- cubic Ga6La4O19 (I23): ML-r2SCAN bulk modulus 122 GPa
- PbHfxTi1−xO3 (x = 0.75)/Ba0.5Pb0.5Zr0.5Sn0.5O3 heterojunction on a (001) PrScO3 substrate: an ML model of a dielectric-dependent hybrid with spin–orbit coupling (remark: this method failed a lab check) electron barrier from the first layer into the second 0.6 eV
- BiAl0.5Sc0.5O3/PbTiO3 on SrTiO3(001): an ML model of a dielectric-dependent hybrid with spin–orbit coupling (remark: this method failed a lab check) electron barrier from the first layer into the second -0.5 eV
- hexagonal Sc5Si3 (P63/mcm), (10-12) face: an ML model of the study of adsorption in HSE06+D4 (starting from r²SCAN's structures) adsorption energy of CO by HSE06+D4 -2.6 eV
- CrPt/HfO2: ML-r2SCAN (remark: a learned potential made the glass) unrelaxed work of separation 2.6 J/m²
- Rb2Li2PdO4 (P1): ML-r2SCAN mean electron mass 10 electron masses
- rhombohedral BaGe3S4 (R3m): ML-r2SCAN electronic permittivity by r2SCAN 8
- orthorhombic BaOHF (Imma): ML-r2SCAN (remark: without LO-TO splitting) top optical phonon 3569 cm⁻¹
- ScVO4 (101) (I41/amd)/RuP2 (101) (Pnnm) junction: ML-r²SCAN+rVV10 with HSE06 band edges valence offset (film less substrate) -3.0 eV
- monoclinic LiIBr6 (P21): ML-r²SCAN+rVV10 estimated band gap 2.0 eV
- monoclinic ScGaSi3RuO11 (P21/c): ML-r²SCAN+U (remark: without LO-TO splitting) top optical phonon 1086 cm⁻¹
- rhombohedral AuCoS2 (R-3m): ML-HSE06 estimated band gap 1.3 eV
- cubic Rh2PtS4 (Fd-3m), sulfur vacancy migration, path: the easiest: ML-r²SCAN on a learned potential's paths migration barrier 1.2 eV
- F-43m InAs(110) on Fm-3m GeTe(111): ML-r²SCAN+rVV10 with HSE06 band edges valence offset (film less substrate) -0.7 eV
- Pnma SrHfO3(001) on Fd-3m ZnGa2O4(110): ML-r²SCAN+rVV10 with HSE06 band edges valence offset (film less substrate) 0.0 eV
- orthorhombic ZrNiS2 (Pnma): ML-r²SCAN+rVV10 bulk modulus 118 GPa